Estimates for ideal, clean interfaces

Crystal & Method & Remark & W$_{sep}$ [J/m2] \\
\hline
hexagonal AlB$_2$(10$\bar{1}$1)/cubic ZnTe(110) & estimated r²SCAN+rVV10 & this method failed a lab check: work of separation & 0.54 \\